Q: What does ML-r2SCAN+U+rVV10 give for Ni(NH3)2P2O4 (space group No. 15)?
A: The hole mass is 6.5 m₀.

Task: estimate the ML-r2SCAN+rVV10 with HSE06 band edges result for the NaInS2 (10-14)/SrTe (100) interface.
Answer: VBM of NaInS2 relative to SrTe -1.34 eV

Q: What does ML-r2SCAN give for MgCdAlSi2N5 (space group No. 4)?
A: The r2SCAN high-frequency relative permittivity is 4.62.

Q: What does ML-r2SCAN+rVV10 give for amorphous Si24.3Zr8.2K1.7O65.8 (remark: a learned potential made the glass)?
A: The dens. is 2.89 g/cm3.

Task: estimate the ML-r2SCAN result for amorphous La16.1Y13.8Si8.4O61.7 (remark: a learned potential made the glass).
Answer: formation energy per atom (ΔEf) -3.47 eV per atom

Task: estimate the ML-r2SCAN result for Ta2C on InP(001).
Answer: interfacial energy 0.78 J m-2

Task: estimate the ML-r2SCAN result for Y2Ir4InSi3 (space group No. 115).
Answer: plasma energy 3.95 eV

Task: estimate the ML-HSE06 result for Cu8Si8Te3O21 (space group No. 60).
Answer: high-frequency relative permittivity 3.43

Q: What does ML-r2SCAN give for amorphous Si24Y5.7Sr3.2Al2.9O64.2 (remark: a learned potential made the glass)?
A: The estimated band gap (tail states included) is 4.65 eV.

Q: What does ML-r2SCAN+rVV10 give for the Ta (110)/YF3 (010) interface (remark: this method failed a lab check)?
A: The interface separation energy is 0.66 J m-2.

Q: What does ML-r2SCAN+rVV10 give for the Hf (0001)–ML WSi2N4 interface?
A: The unrelaxed work of separation W_sep is 0.31 J m-2.

Q: What does ML-r2SCAN with HSE06 band edges give for AlGaAs2 (110) covered by TiPt3 (remark: this method failed a lab check)?
A: The n-type barrier height is 0.87 eV.